Crystal	Symmetry	Case	Functional	Remark	Result
NaMgF3	R-3	Na–Mg antisite pair, charge: 0	ML-r2SCAN	-	energy cost of swapping two nearby atoms 1.2 eV
SiNiIr	Pnma	-	ML-r2SCAN, quasi-harmonic to first order	-	mean linear thermal expansion coefficient at 300 K from r2SCAN 8 ppm/K
Nb6HgBi	Cmcm	-	ML-r2SCAN	-	plasma energy ħω_p 3.3 eV
Sb(01-12)/monolayer MoSSe (S side down) junction	-	-	ML-r2SCAN+rVV10	-	work of adhesion W_adh for rigid separation 0.4 J/m²
I-4 Hg2GeSe4(001) on P63/mmc MoSe2(0001)	-	-	ML-r2SCAN+rVV10 with HSE06 band edges	-	valence-band edge of Hg2GeSe4 above that of MoSe2 -0.2 eV
amorphous Al28Ge17Se55	-	-	ML-r2SCAN+rVV10	a learned potential made the glass	ρ 4.1 g/cm³
NaY2F7	R-3m	-	ML-r2SCAN	-	m_e* 0.7 m0
a-Ge11Sb33Se56 (at.%)	-	-	ML-r2SCAN+D3	a learned potential made the glass	estimated energy gap excluding band tails 1.5 eV
(110)-oriented ZnGeP2 surface	I-42d	-	ML-r2SCAN	-	surface energy 0.9 J/m²
Al2TiO5(010) covered by Ag(111)	-	-	ML-r2SCAN+rVV10 with HSE06 band edges	this method failed a lab check	φ_Bn 0.5 eV
InGaAs2(100) [zincblende (110)] covered by Ti8C5(01-12)	-	-	ML-r2SCAN+rVV10 with HSE06 band edges	this method failed a lab check	φ_Bn -0.1 eV
a-Si0.59Y0.41O0.935N0.573	-	-	an ML model of a learned potential	-	ρ 3.9 g/cm³
(010)-oriented Sc8Ti3InN8 surface	Immm	-	ML-r2SCAN	-	vacuum work function 3.0 eV
Y6Mg2AlGa3Sn3Au	I-4m2	-	ML-r2SCAN	-	formation energy -0.7 eV per atom
a-As24Te21Se55 (at.%)	-	-	ML-r2SCAN+D3	a learned potential made the glass	energy of formation (E_form) 0.0 eV per atom
Gd3CuO6	Amm2	Gd–Cu antisite pair, charge: 0	ML-r2SCAN	-	energy cost of swapping two nearby atoms 2.9 eV